Estimated by a model fitted to DFT

Formula, Symmetry, System, Method, Remark, Result
beta-Ga2O3, C2/m, N on O's site next to Nb on Ga's site, ML-HSE06, shallow levels aren't counted, transition level below conduction band (+3/+1) 3.22 eV
ceria (CeO2), Fm-3m, "Ta on Ce's site next to interstitial vanadium (V, which isn't a vacancy)", estimated HSE06, -, binding energy (positive if they attract) (Ta_Ce(+1) + vanadium_i(+2) → Ta_Ce–vanadium_i(+3)) 0.41 eV
alpha-Al2O3, R-3c, As on O's site next to interstitial K, estimated HSE06, -, binding energy (positive if they attract) (As_O(+1) + K_i(+1) → As_O–K_i(+2)) 0.08 eV
zincite (zinc(II) oxide), -, complex of an interstitial H atom and a C substitutional on O, ML-estimated HSE06, -, binding energy (positive if they attract) (C_O(+4) + H_i(+1) → C_O–H_i(+5)) -1.18 eV
monoclinic hafnium dioxide, -, complex of a Mn substitutional on Hf and a B substitutional on Hf, surrogate HSE06, shallow levels aren't counted, transition level above valence band (+1/0) 0.94 eV
HfZrO4 (hafnium zirconate), "Pc, #7", "complex of a Hf monovacancy and a Ca substitutional on Zr, ordered alloy structure", ML-HSE06, -, binding energy (positive if they attract) (Ca_Zr(0) + v_Hf(0) → Ca_Zr–v_Hf(0)) 1.41 eV
monoclinic zirconium oxide, -, "Al_i migration, +3 charge state", surrogate HSE06, -, migration barrier 2.23 eV
rutile stannic oxide, -, "Br_i migration, +1 charge state", surrogate HSE06, -, migration barrier 0.55 eV